Estimated by a model fitted to DFT

anti-ThCr2Si2-type Gd2BiO2 (103) on top of tetragonal SrS2 (112) | ML-r2SCAN+rVV10 (remark: this method failed a lab check: work of separation) | ideal work of separation (W_sep): 1.3 J/m2
tetragonal AuI (001) on top of cubic Mg3NF3 (100) | ML-r2SCAN+rVV10 | ideal work of separation (W_sep): 0.3 J/m2
I4/mcm CuAl2(211) on I4/mmm NbPd3(112) | ML-r2SCAN+rVV10 | ideal work of separation (W_sep): 3.6 J/m2
Pm-3m YPd3(100) on Pm-3m ScAl3(111) | ML-r2SCAN+rVV10 | ideal work of separation (W_sep): 3.8 J/m2
AlB2-type YSi2 (10-11) on top of cubic TaIr3 (110) | ML-r2SCAN+rVV10 | ideal work of separation (W_sep): 4.3 J/m2
cubic Cs2SnCl6 (111) on top of 4H-CdBr2 (0001) | ML-r2SCAN+rVV10 | ideal work of separation (W_sep): 0.2 J/m2
orthorhombic LiB3O5 (100) on top of tetragonal BaWO4 (101) | ML-r2SCAN+rVV10 | ideal work of separation (W_sep): 0.9 J/m2
I41md TaAs(103) on I41/amd Mo2N(100) | ML-r2SCAN+rVV10 | ideal work of separation (W_sep): 2.7 J/m2
cubic LuMg (100) on top of triclinic CaGe2O5 (010) | ML-r2SCAN+rVV10 (remark: this method failed a lab check: work of separation) | ideal work of separation (W_sep): 2.2 J/m2
tetragonal AgInSe2 (110) on top of cubic Li2Se (110) | ML-r2SCAN+rVV10 | ideal work of separation (W_sep): 0.9 J/m2
L12 NbIr3 (100) on top of B2 TbMg (110) | ML-r2SCAN+rVV10 | ideal work of separation (W_sep): 4.3 J/m2
cubic PmPo (100) on top of monoclinic BiVO4 (010) | ML-r2SCAN+rVV10 (remark: this method failed a lab check: work of separation) | ideal work of separation (W_sep): 1.4 J/m2
R-3m RbSmS2(10-14) on Fm-3m SnF3(100) | ML-r2SCAN+rVV10 | ideal work of separation (W_sep): 0.7 J/m2
WC-type MoP (10-11) on top of orthorhombic BaBr2 (001) | ML-r2SCAN+rVV10 (remark: this method failed a lab check: work of separation) | ideal work of separation (W_sep): 0.8 J/m2
orthorhombic ZrSi (010) on top of orthorhombic Ru5Si3 (010) | ML-r2SCAN+rVV10 | ideal work of separation (W_sep): 4 J/m2
film of CuPd (110) on MgAl2O4 (001) | ML-r2SCAN+rVV10 (remark: this method failed a lab check: a work of adhesion's change between two substrates) | separation work: 0.9 J/m2
Zr(0001) on Mo5Si3(101) (W5Si3 structure) | ML-r2SCAN+rVV10 (remark: this method has passed no lab check, and failed one on pairs that react) | separation work: 4.4 J/m2
cuprite Cu2O (110) on top of cubic MgTe2 (110) | ML-r2SCAN+rVV10 | ideal work of separation (W_sep): 1.5 J/m2
tetragonal Co2B (101) on top of tetragonal ZrH2 (112) | ML-r2SCAN+rVV10 | ideal work of separation (W_sep): 3.7 J/m2
P-6m2 WC(11-20) on Pnma Ca2SiO4(010) | ML-r2SCAN+rVV10 (remark: this method failed a lab check: work of separation) | ideal work of separation (W_sep): 1.7 J/m2
P-3m1 Ta2C(01-11) on Pm-3m TmIn3(100) | ML-r2SCAN+rVV10 | ideal work of separation (W_sep): 2.7 J/m2
cubic SrSe (100) on top of cubic BAs (110) | ML-r2SCAN+rVV10 | ideal work of separation (W_sep): 0.4 J/m2
Cmcm HfGe2(010) on Pm-3m ScRh3(110) | ML-r2SCAN+rVV10 | ideal work of separation (W_sep): 4.6 J/m2
tetragonal PdHg (111) on top of TaN (11-20) [P-62m] | ML-r2SCAN+rVV10 | ideal work of separation (W_sep): 1.6 J/m2